Q: What does ML-r2SCAN with HSE06 band edges give for the InAs(110)–HfGe interface (remark: this method failed a lab check)?
A: The Schottky barrier Φ_n is -0.50 eV.

Task: estimate the ML-r2SCAN with HSE06 band edges result for the GaN(0001)–RhGe interface (remark: this method failed a lab check).
Answer: Schottky barrier Φ_n 1.00 eV

Task: estimate the ML-r2SCAN with HSE06 band edges result for the AlP(001)–Nb2AlC interface (remark: this method failed a lab check).
Answer: Schottky barrier Φ_n 0.44 eV

Q: What does ML-r2SCAN with HSE06 band edges give for the CdZnTe2(001)–ReB2 interface (remark: this method failed a lab check)?
A: The Schottky barrier Φ_n is 0.78 eV.